A fitted model's guesses for materials that may not exist (not first-principles results):

Crystal; Symmetry; Theory; Result
NaBe2SnGeAs5; I-4; ML-r2SCAN; electronic permittivity 11.7
La₂SiF₂; #164; ML-r2SCAN; shear modulus 36.5 GPa